A fitted model's guesses for real and hypothetical materials (not first-principles results)

| formula | space group | case | functional | remark | defect formation energy E^f for a mid-gap Fermi level [eV] |
|---|---|---|---|---|---|
| CdY<sub>2</sub>O<sub>4</sub> | Pnma | H interstitial, under the most favorable growth conditions for the defect | ML-r²SCAN with HSE06 band edges | further charges may be stable | 0.17 |
| Ga<sub>19</sub>Sb<sub>15</sub>P<sub>4</sub> | R3 | substitutional N on the P site, under the most favorable growth conditions for the defect | ML-r²SCAN+rVV10 with HSE06 band edges | further charges may be stable | 2.09 |